Estimates, from a fitted model

# ML-estimated thermal conductivity [W/(m K)]; ML-estimated average volume per atom [Å³]; ML-estimated bulk modulus [GPa]; ML-estimated highest zone-center phonon frequency [cm⁻¹]
Lu3Al4.75Fe0.25O12 is 7.4 10.60 190 870
Rb4SnS3.92Te0.08 is 0.66 33.8 17 344
Ti2SN2 is 8.6 12.25 180 647
Al2Ir is 51 14.83 180 397
W2FeTe4 is 2.18 23.6 42 237
In0.6Ga0.4S is 1.88 23.5 34 368
MgSn3 is 36.7 25.6 44 169
Mg2Ge0.92Si0.08 is 4.45 21.7 54 269
Zr2CeS is 9.3 22.8 90 299
NdNiSb is 6.1 22.1 90 197
LiY0.06Er0.94F4 is 4.13 11.82 80 490
SC is 7.1 24.1 4.1 1486
LiAlGe3O8 is 3.39 11.95 100 998
Ca3Si2Bi3.25Sb0.75 is 1.42 29.5 42 398
Pr4Si3O12 is 2.03 13.06 130 966
La2SmF9 is 2.42 13.94 90 478
RbGd(TeO4)2 is 2.66 15.16 71 809
Rb3PrFe2Mo2O10 is 1.69 16.22 60 856
CrSnTe3 (R-3, rhombohedral) is 1.22 28.9 33 251
Tl3AsSe0.9O2.1 is 0.494 23.1 24 617
Ca4Yb0.05Er0.95B3O10 is 2.49 12.40 110 1344
RbAgTe is 1.03 33.2 24 132
Rb3MnS2F13 is 0.83 16.82 19 731
SrAg2SnS4 (I222, orthorhombic) is 0.63 23.6 40 351